amorphous S82Mg18 oxide; ML-DFT-HSE06 (remark: a learned potential made the glass); estimated band gap including tail states 5.5 eV
amorphous As41Ga10Se37Te12; ML-r2SCAN+D3 (remark: a learned potential made the glass); estimated band gap excluding tail states 1.4 eV
a-Al₂₀.₆Ta₈Y₄.₃Si₃.₃O₆₃.₈; ML-DFT-r2SCAN (remark: a learned potential made the glass); estimated band gap including tail states 4.0 eV
amorphous Si56La36Sc8 oxynitride with 37% N; ML-DFT-r2SCAN (remark: a learned potential made the glass); estimated band gap including tail states 3.2 eV
amorphous Si41Al39Ta20 oxide; ML-DFT-HSE06 (remark: a learned potential made the glass); estimated band gap including tail states 5.0 eV
amorphous Ga28Sb13Se24S35; ML-DFT-HSE06 (remark: a learned potential made the glass); estimated band gap excluding tail states 2.4 eV
a-Al₃₀.₃Si₈.₁O₆₁.₆; ML-DFT-HSE06 (remark: a learned potential made the glass); estimated band gap including tail states 5.4 eV
amorphous As82La18 oxide; ML-DFT-r2SCAN (remark: a learned potential made the glass); estimated band gap including tail states 3.4 eV
amorphous gallium-silicon-selenium (10 at.% Ga, 17 at.% Si and 73 at.% Se); ML-DFT-HSE06 (remark: a learned potential made the glass); estimated band gap excluding tail states 2.3 eV
amorphous Ge27Ga9Si6Te47Se11; ML-DFT-HSE06 (remark: a learned potential made the glass); estimated band gap excluding tail states 1.5 eV
amorphous yttrium aluminum oxide (Al/(Y+Al) = 0.37); ML-DFT-r2SCAN (remark: a learned potential made the glass); estimated band gap including tail states 4.1 eV
a-Y₁₀.₈Al₁₀.₄Si₈.₆Ta₆.₁O₆₄.₂; ML-DFT-HSE06 (remark: a learned potential made the glass); estimated band gap including tail states 5.3 eV